AgGa3 [No. 194], (0001) surface by ML-r2SCAN meta-GGA -> work function 4.22 eV
Ba7Hf2As3Ir3Se17 [No. 63] by ML-r2SCAN+rVV10 -> electron effective mass 0.61 electron masses
Rb5Ga2B3C20N20 [No. 122] by ML-r2SCAN meta-GGA -> electron effective mass 9.4 electron masses
Bi (0001) bonded to ZnAl2O4 (001) by ML-r2SCAN+rVV10 with HSE06 band edges -> electron barrier 2.68 eV